Surrogate-model predictions

## Fd-3m C(111) on P4/nmm PrOI(001)
estimated r2SCAN+rVV10 results
interface separation energy: 0.35 J/m²

## MgAg(111) on an iron(110) substrate
estimated r2SCAN+rVV10 results
interface separation energy: 2.62 J/m²

## ScNi2(111) on a bismuth telluride (0001) substrate
estimated r2SCAN+rVV10 results
remark: this method failed a lab check: work of separation
interface separation energy: 1.94 J/m²

## nickel germanide (101) on a hafnium ditelluride (0001) substrate
estimated r2SCAN+rVV10 results
interface separation energy: 0.9 J/m²

## NbAu2(10-10) on a lanthanum oxyorthosilicate (010) substrate
estimated r2SCAN+rVV10 results
remark: this method failed a lab check: work of separation
interface separation energy: 1.75 J/m²

## nickel(001) in contact with orthorhombic perovskite-structured sodium tantalate (120)
estimated r2SCAN+rVV10 results
remark: this method failed a lab check: a work of adhesion's change between two substrates
work of interfacial separation per unit area: 1.31 J/m²

## lanthanum fluorosulfide (001) on a lead sulfide (100) substrate
estimated r2SCAN+rVV10 results
interface separation energy: 1.13 J/m²

## molybdenum(110) in contact with K2NiF4-structured strontium orthotitanate (001)
estimated r2SCAN+rVV10 results
remark: this method failed a lab check: a work of adhesion's change between two substrates
work of interfacial separation per unit area: 1.32 J/m²

## I4/mcm W2B(001) on Cmc21 BaMgF4(010)
estimated r2SCAN+rVV10 results
remark: this method failed a lab check: work of separation
interface separation energy: 0.64 J/m²

## Pm-3n V3Sn(110) on F-43m AlSb(110)
estimated r2SCAN+rVV10 results
remark: this method failed a lab check: work of separation
interface separation energy: 3.41 J/m²

## yttrium hexaboride (110) on a barium zincate (0001) substrate
estimated r2SCAN+rVV10 results
remark: this method failed a lab check: work of separation
interface separation energy: 2.04 J/m²

## Ti5Si4(001) on a lutetium niobate (110) substrate
estimated r2SCAN+rVV10 results
remark: this method failed a lab check: work of separation
interface separation energy: 1.79 J/m²